a-Si0.64Al0.3Y0.06O1.24N0.39 was studied in ML-r2SCAN meta-GGA (remark: a learned potential made the glass), where its predicted E_gap (incl. tail states) equals 3.71 eV.
amorphous As83Sc17 oxynitride with 9% N was studied in ML-r2SCAN meta-GGA (remark: a learned potential made the glass), where its predicted E_gap (incl. tail states) equals 3.00 eV.
Within ML-HSE06 hybrid DFT, a-Al0.48Si0.42La0.1O0.98N0.48 (remark: a learned potential made the glass) is found to have a predicted E_gap (incl. tail states) of 4.28 eV.
Within ML-r²SCAN+D3, amorphous Ge41Sb8Te51 (remark: a learned potential made the glass) is found to have a predicted electronic band gap ignoring tail states of 0.95 eV.